Estimates for ideal, clean interfaces

1. Ag (111) [Fm-3m] deposited on NbN (10-11) [P-6m2]: ML-r2SCAN+rVV10 work of separation per unit area 2.59 J m⁻²
2. Pm-3m SmRh(100) on F-43m BAs(110): ML-r2SCAN+rVV10 (remark: this method failed a lab check: work of separation) work of separation per unit area 3.01 J m⁻²
3. C2/m TaAs2(20-1) on Pbam Ti9Se2(010): ML-r2SCAN+rVV10 work of separation per unit area 2.38 J m⁻²
4. PdCu3 (110) [Pm-3m] deposited on K2Pt (111) [Fm-3m]: ML-r2SCAN+rVV10 (remark: this method failed a lab check: work of separation) work of separation per unit area 1.5 J m⁻²
5. Pm-3m NdHg(110) on P-3m1 PtSe2(0001): ML-r2SCAN+rVV10 work of separation per unit area 1.52 J m⁻²
6. MgV2O6 (001) [C2/m] deposited on BaMg2Sb2 (0001) [P-3m1]: ML-r2SCAN+rVV10 work of separation per unit area 0.53 J m⁻²
7. SnF4 (001) [I4/mmm] deposited on SrBi2Ta2O9 (100) [Cmc21]: ML-r2SCAN+rVV10 work of separation per unit area 0.43 J m⁻²
8. Be (0001) deposited on Cu2O (111): ML-r2SCAN+rVV10 (remark: this method failed a lab check: a work of adhesion's change between two substrates) interface separation energy 2.95 J m⁻²
9. Nb (111) [Im-3m] deposited on Nb3Ge (111) [Pm-3n]: ML-r2SCAN+rVV10 work of separation per unit area 4.2 J m⁻²
10. PtCoO2 (01-12) [R-3m] deposited on ZnSnAs2 (110) [I-42d]: ML-r2SCAN+rVV10 (remark: this method failed a lab check: work of separation) work of separation per unit area 1.49 J m⁻²
11. TiTe2 (0001) [P-3m1] deposited on CaPtF6 (01-12) [R-3]: ML-r2SCAN+rVV10 (remark: this method failed a lab check: work of separation) work of separation per unit area 0.21 J m⁻²
12. Nb5Se4 (100) [I4/m] deposited on Ag (111) [Fm-3m]: ML-r2SCAN+rVV10 work of separation per unit area 0.66 J m⁻²
13. P21/c Co2Al9(011) on R-3m Ti5Al2C3(0001): ML-r2SCAN+rVV10 work of separation per unit area 3.86 J m⁻²
14. ZrB2 (0001) [P6/mmm] deposited on CuAu (101) [P4/mmm]: ML-r2SCAN+rVV10 work of separation per unit area 3.8 J m⁻²
15. Cu2CdGeTe4 (001) [I-42m] deposited on HfPdSn (100) [F-43m]: ML-r2SCAN+rVV10 work of separation per unit area 1.87 J m⁻²
16. BaNbO3 (100) [Pm-3m] deposited on Nb2Se9 (001) [P-1]: ML-r2SCAN+rVV10 (remark: this method failed a lab check: work of separation) work of separation per unit area 1.16 J m⁻²